crystal; space group; functional; ω_p,max [eV]
orthorhombic MnMg2In; Cmcm; ML-r2SCAN; 4.57
monoclinic TaVSe4; C2/m; ML-r²SCAN+rVV10; 1.62
trigonal YNi2ZnGa2; P-3m1; ML-r2SCAN; 5.74
orthorhombic Sr6GaV2; Immm; ML-r2SCAN; 1.55
LaV3W; C2/m; ML-r2SCAN; 2.65
tetragonal SrYP; P4/nmm; ML-r²SCAN+rVV10; 2.37
RuIn2; Cmmm; ML-r2SCAN; 3.81
monoclinic HgSn2Y2; C2/m; ML-r²SCAN+rVV10; 2.71
monoclinic La8Pd2Si; Cm; ML-r2SCAN; 1.86
Hf2Rh5PtB; P4/mmm; ML-r2SCAN; 4.31
Y5Rh2Mo2; Cmce; ML-r2SCAN; 2.61
Ni6IrCu; P-6m2; ML-r2SCAN; 4.75
triclinic Ho14Zr3Al21Ni12; P1; ML-r2SCAN; 2.67
tetragonal GeTeSeS; I4/mmm; ML-r²SCAN+rVV10; 6.53
monoclinic La3Au3Ga; C2/m; ML-r2SCAN; 3.12
YNiTe; Imma; ML-r2SCAN; 3.20
V2Pd9RhWAu2; Imm2; ML-r2SCAN; 3.17
rhombohedral Sc4Ru2PdZn; R-3m; ML-r2SCAN; 4.42
orthorhombic Sc22AlFe2Ge21C; Pmc2_1; ML-r2SCAN; 2.61
monoclinic Ir2Ca3Rh2; C2/m; ML-r2SCAN; 4.30
La4Al2Zn4Ga9Bi2; P1; ML-r2SCAN; 3.94
SrUAl2In7; I4/mcm; ML-r2SCAN; 4.00
Zr3NiIr2Ti2Ga; Amm2; ML-r2SCAN; 3.84
CaLaSiCu; Amm2; ML-r2SCAN; 2.34
rhombohedral ThRh3GaGe; R3m; ML-r2SCAN; 5.87
tetragonal ZrSr2In; P4/mmm; ML-r2SCAN; 3.33
trigonal Ba6AgSn2; P-3m1; ML-r2SCAN; 1.89
tetragonal Sc2NbRh9; P4/mmm; ML-r2SCAN; 5.46
orthorhombic La2NiTa2; Immm; ML-r2SCAN; 4.69
tetragonal Ga4ReC4; I4/m; ML-r2SCAN; 4.12
orthorhombic Pd3S; Cmcm; ML-r2SCAN; 3.33
hexagonal YPt5As; P-6m2; ML-r2SCAN; 3.70